Machine-learning estimates, not calculations

InGaZnO4 (space group P2/m), Al on Ga's site next to interstitial Fe, an ordered alloy / ML-estimated HSE06 (remark: shallow levels aren't counted) / (+1/0) level relative to the valence band maximum: 2.87 eV
rhombohedral LaAlO3 (space group R-3c), Be on La's site next to Sn on La's site / ML-HSE06 (remark: shallow levels aren't counted) / (-2/-4) level relative to the valence band maximum: 5.23 eV
Si2N2O (space group Cmc21), Sn on Si's site next to interstitial Cr / ML-HSE06 (remark: shallow levels aren't counted) / (+2/+1) level relative to the valence band maximum: 1.1 eV
ordered Hf0.5Zr0.5O2 (space group Pc), indium–scandium complex (InZr–ScHf), compositionally ordered alloy / ML-estimated HSE06 (remark: shallow levels aren't counted) / (+2/+1) level relative to the valence band maximum: 0.41 eV
rock-salt MgO, boron–antimony complex (BMg–SbMg) / estimated HSE06 (remark: shallow levels aren't counted) / (-1/-2) level relative to the valence band maximum: 6.29 eV
anatase (O2Ti), vacancy–nickel complex (v_O–Ni_i) / ML-predicted HSE06 (remark: shallow levels aren't counted) / (+4/+3) level relative to the valence band maximum: 2.24 eV
rutile O2Sn (space group P4_2/mnm), germanium–zinc complex (GeSn–ZnSn) / ML-HSE06 (remark: shallow levels aren't counted) / (-1/-2) level relative to the valence band maximum: 1.49 eV
cubic Y2O3 (space group Ia-3), F on O's site next to interstitial Cl / ML-HSE06 (remark: shallow levels aren't counted) / (0/-2) level relative to the valence band maximum: 5.32 eV
β-Ga2O3 (space group C2/m), F on O's site next to interstitial Fe / ML-HSE06 (remark: shallow levels aren't counted) / (+3/+2) level relative to the valence band maximum: 1.68 eV
diamond cubic Si (space group Fd-3m), vacancy–beryllium complex (v_Si–Be_i) / ML-HSE06 (remark: shallow levels aren't counted) / (+1/0) level relative to the valence band maximum: 0.35 eV
h-BN (space group P63/mmc), Ti on B's site next to interstitial Na / ML-estimated HSE06 (remark: shallow levels aren't counted) / (+2/+1) level relative to the valence band maximum: 1.64 eV
α-quartz O2Si, aluminum–gallium complex (AlSi–GaO) / ML-HSE06 (remark: shallow levels aren't counted) / (+1/0) level relative to the valence band maximum: 3.16 eV
4H-CSi (space group P6_3mc), silicon–manganese complex (Si_C–Mn_i) / surrogate HSE06 (remark: shallow levels aren't counted) / (+3/+2) level relative to the valence band maximum: 0.6 eV
2H-Se2W, fluorine–lithium complex (F_Se–Li_i) / surrogate HSE06 (remark: shallow levels aren't counted) / (+2/+1) level relative to the valence band maximum: 0.44 eV
β-Si3N4 (space group P63/m), Li on Si's site next to Nb on Si's site / estimated HSE06 (remark: shallow levels aren't counted) / (-2/-3) level relative to the valence band maximum: 4.93 eV
α-Ge, potassium–nitrogen complex (K_Ge–N_i) / surrogate HSE06 (remark: shallow levels aren't counted) / (0/-1) level relative to the valence band maximum: 0.46 eV
cubic AlAs, fluorine–vacancy complex (FAs–VAl) / ML-predicted HSE06 (remark: shallow levels aren't counted) / (0/-1) level relative to the valence band maximum: 0.75 eV
hexagonal La2O3 (space group P-3m1), copper–hydrogen complex (Cu_i–H_i) / ML-HSE06 (remark: shallow levels aren't counted) / (+3/+2) level relative to the valence band maximum: 1.75 eV
baddeleyite (O2Zr), barium–strontium complex (BaZr–SrZr) / surrogate HSE06 (remark: shallow levels aren't counted) / (0/-2) level relative to the valence band maximum: 1.59 eV
α-GaN, cadmium–zirconium complex (CdGa–ZrGa) / ML-estimated HSE06 (remark: shallow levels aren't counted) / (+1/0) level relative to the valence band maximum: 0.07 eV
HfO4Si (space group I4_1/amd), lanthanum–yttrium complex (LaHf–YHf) / ML-HSE06 (remark: shallow levels aren't counted) / (-1/-2) level relative to the valence band maximum: 0.83 eV
monoclinic HfO2 (space group P21/c), Al on Hf's site next to a vacancy of Hf / ML-estimated HSE06 (remark: shallow levels aren't counted) / (0/-1) level relative to the valence band maximum: 1.23 eV
c-In2O3, calcium–titanium complex (CaIn–TiIn) / ML-predicted HSE06 (remark: shallow levels aren't counted) / (+2/+1) level relative to the valence band maximum: 0.1 eV
zinc-blende SiGe (space group F-43m), Au on Ge's site next to interstitial Cu, an ordered alloy / ML-estimated HSE06 (remark: shallow levels aren't counted) / (-1/-2) level relative to the valence band maximum: 1.06 eV
C (space group Fd-3m), oxygen–antimony complex (OC–SbC) / ML-estimated HSE06 (remark: shallow levels aren't counted) / (+2/+1) level relative to the valence band maximum: 0.22 eV
quartz-type GeO2, chlorine–silicon complex (ClO–SiGe) / estimated HSE06 (remark: shallow levels aren't counted) / (+1/0) level relative to the valence band maximum: 5.11 eV
2H-MoS2 (space group P63/mmc), Ag on Mo's site next to interstitial C / surrogate HSE06 (remark: shallow levels aren't counted) / (0/-1) level relative to the valence band maximum: 0.62 eV
tetragonal SrTiO3 (space group I4/mcm), Nb on Sr's site next to interstitial Fe / ML-estimated HSE06 (remark: shallow levels aren't counted) / (+4/+3) level relative to the valence band maximum: 2.16 eV
cubic Sc2O3 (space group Ia-3), Hf on Sc's site next to Ta on Sc's site / estimated HSE06 (remark: shallow levels aren't counted) / (0/-1) level relative to the valence band maximum: 5.12 eV
zinc-blende AsB, nitrogen–tungsten complex (NAs–WB) / estimated HSE06 (remark: shallow levels aren't counted) / (+2/+1) level relative to the valence band maximum: 0.55 eV
sapphire (Al2O3), tin–oxygen complex (Sn_Al–O_i) / ML-predicted HSE06 (remark: shallow levels aren't counted) / (+1/-1) level relative to the valence band maximum: 3.59 eV
2H-S2W, lanthanum–oxygen complex (LaW–OS) / ML-predicted HSE06 (remark: shallow levels aren't counted) / (+1/0) level relative to the valence band maximum: 0.07 eV